According to ML-r²SCAN, V6Ru5Pt (space group Immm) has a shear modulus of 100 GPa.
According to ML-r²SCAN, Ti3V2B6 (space group I4mm) has a shear modulus of 226 GPa.
At the ML-DFT-LDA level, Cu5InGe (space group P4/mmm) shows a shear modulus of 42.5 GPa.
At the ML-r²SCAN level, Cs5LiTl9Ru7 (space group Cmmm) shows a shear modulus of 9.6 GPa.
According to ML-r²SCAN, Y2IrPd (space group P4/mmm) has a shear modulus of 38.8 GPa.
According to ML-GGA-PBEsol, HfVCP (space group Pnnm) has a shear modulus of 149 GPa.
According to ML-r2SCAN+rVV10, WMo3Se4O4 (space group P-6m2) has a shear modulus of 45.0 GPa.
At the ML-r2SCAN+rVV10 level, ScLi2 (space group P-3m1) shows a shear modulus of 13.7 GPa.